# Predictions of a model fitted to DFT for known or invented materials (not calculations)

When amorphous Si40Al38B22 oxynitride with 15% N is calculated with ML-r2SCAN+rVV10 (remark: a learned potential made the glass), the mass density (ρ) is 2.53 g cm⁻³. When amorphous tantalum titanium germanium oxide (Ta0.81Ti0.1Ge0.09O2.405) is calculated with ML-r2SCAN+rVV10 (remark: a learned potential made the glass), the mass density (ρ) is 6.93 g cm⁻³. When amorphous Nb63Al37 oxide is calculated with ML-r2SCAN+rVV10 (remark: a learned potential made the glass), the mass density (ρ) is 4.04 g cm⁻³. We ran ML-r2SCAN+rVV10 on a-SiAlBaON (19.4 at.% Si, 15.7 at.% Al, 6.2 at.% Ba, 38.7 at.% O and 19.9 at.% N) (remark: a learned potential made the glass) and found that its mass density (ρ) is 3.39 g cm⁻³. We ran ML-r2SCAN+rVV10 on a-Te-P-S-La (29 at.% P, 29 at.% S and 9 at.% La, balance Te) (remark: a learned potential made the glass) and found that its mass density (ρ) is 4.22 g cm⁻³. When amorphous aluminum zirconium silicon hafnium oxide (Al0.57Zr0.24Si0.14Hf0.05O1.715) is calculated with ML-r2SCAN+rVV10 (remark: a learned potential made the glass), the mass density (ρ) is 4.07 g cm⁻³. When a-AlYTeON (22.9 at.% Al, 13.6 at.% Y, 5.9 at.% Te, 39.1 at.% O and 18.4 at.% N) is calculated with ML-r2SCAN+rVV10 (remark: a learned potential made the glass), the mass density (ρ) is 4.37 g cm⁻³. We ran ML-r2SCAN+rVV10 on amorphous boron aluminum silicon oxide (B0.46Al0.3Si0.24O1.62) (remark: a learned potential made the glass) and found that its mass density (ρ) is 2.21 g cm⁻³. When Co-B-C metallic glass (22 at.% B and 7 at.% C, balance Co) is calculated with ML-r²SCAN (remark: a learned potential made the glass), the mass density (ρ) is 8.11 g cm⁻³. We ran ML-r2SCAN+rVV10 on amorphous zirconium tungsten lanthanum scandium oxide (Zr0.34W0.33La0.23Sc0.1O2.165) (remark: a learned potential made the glass) and found that its mass density (ρ) is 5.96 g cm⁻³. We ran ML-r2SCAN+rVV10 on a-Te-Si-Se-In (16 at.% Si, 14 at.% Se and 12 at.% In, balance Te) (remark: a learned potential made the glass) and found that its mass density (ρ) is 4.91 g cm⁻³. When amorphous hafnium aluminum barium oxide (Hf0.54Al0.34Ba0.12O1.71) is calculated with ML-r2SCAN+rVV10 (remark: a learned potential made the glass), the mass density (ρ) is 7.04 g cm⁻³. When amorphous zirconium lead bismuth titanium oxide (Zr0.4Pb0.28Bi0.24Ti0.08O1.6) is calculated with ML-r2SCAN+rVV10 (remark: a learned potential made the glass), the mass density (ρ) is 6.86 g cm⁻³. We ran ML-r2SCAN+rVV10 on amorphous Si58Al27Zr15 oxide (remark: a learned potential made the glass) and found that its mass density (ρ) is 2.83 g cm⁻³. We ran ML-r2SCAN+rVV10 on amorphous Ge-doped ZrO2 (14 cation % Ge) (remark: a learned potential made the glass) and found that its mass density (ρ) is 5.37 g cm⁻³. When amorphous Fe53Co24Zr15Ga8 is calculated with ML-r²SCAN (remark: a learned potential made the glass), the mass density (ρ) is 7.75 g cm⁻³. When amorphous Al25Mg10Se65 is calculated with ML-r2SCAN+rVV10 (remark: a learned potential made the glass), the mass density (ρ) is 3.85 g cm⁻³. When Ta-Cu-Hf metallic glass (16 at.% Cu and 13 at.% Hf, balance Ta) is calculated with ML-r²SCAN (remark: a learned potential made the glass), the mass density (ρ) is 15.05 g cm⁻³. We ran ML-r2SCAN+rVV10 on a-Te-Se-Ta-Ge (26 at.% Se, 7 at.% Ta and 5 at.% Ge, balance Te) (remark: a learned potential made the glass) and found that its mass density (ρ) is 5.46 g cm⁻³. When amorphous zinc silicon boron oxide (Zn0.57Si0.28B0.15O1.355) is calculated with ML-r2SCAN+rVV10 (remark: a learned potential made the glass), the mass density (ρ) is 3.95 g cm⁻³. When amorphous Sn61As24In9Al6 oxide is calculated with ML-r2SCAN+rVV10 (remark: a learned potential made the glass), the mass density (ρ) is 5.91 g cm⁻³. We ran ML-r²SCAN on W-Fe-Ti metallic glass (19 at.% Fe and 4 at.% Ti, balance W) (remark: a learned potential made the glass) and found that its mass density (ρ) is 16.37 g cm⁻³. When amorphous S30Si14Se56 is calculated with ML-r2SCAN+rVV10 (remark: a learned potential made the glass), the mass density (ρ) is 3.20 g cm⁻³. We ran ML-r²SCAN on amorphous W87B8Co5 (remark: a learned potential made the glass) and found that its mass density (ρ) is 16.65 g cm⁻³. When amorphous Ta80N15Zr5 is calculated with ML-r²SCAN (remark: a learned potential made the glass), the mass density (ρ) is 15.02 g cm⁻³. We ran ML-r2SCAN+rVV10 on amorphous indium tungsten zirconium oxide (In0.69W0.19Zr0.12O1.845) (remark: a learned potential made the glass) and found that its mass density (ρ) is 6.77 g cm⁻³. When amorphous Hf61Si23La16 oxide is calculated with ML-r2SCAN+rVV10 (remark: a learned potential made the glass), the mass density (ρ) is 7.28 g cm⁻³. We ran ML-r2SCAN+rVV10 on a-AlHfLaON (28.2 at.% Al, 11.6 at.% Hf, 4.9 at.% La, 19.9 at.% O and 35.4 at.% N) (remark: a learned potential made the glass) and found that its mass density (ρ) is 5.68 g cm⁻³. When amorphous Co51Ni24Mo25 is calculated with ML-r²SCAN (remark: a learned potential made the glass), the mass density (ρ) is 9.42 g cm⁻³. We ran ML-r2SCAN+rVV10 on a-AlMgSrON (32 at.% Al, 6.4 at.% Mg, 4.3 at.% Sr, 54.4 at.% O and 2.9 at.% N) (remark: a learned potential made the glass) and found that its mass density (ρ) is 3.24 g cm⁻³. When amorphous Sb40Al23Se37 is calculated with ML-r2SCAN+rVV10 (remark: a learned potential made the glass), the mass density (ρ) is 4.88 g cm⁻³. We ran ML-r2SCAN+rVV10 on amorphous indium zinc silicon oxide (In0.38Zn0.35Si0.27O1.46) (remark: a learned potential made the glass) and found that its mass density (ρ) is 5.19 g cm⁻³.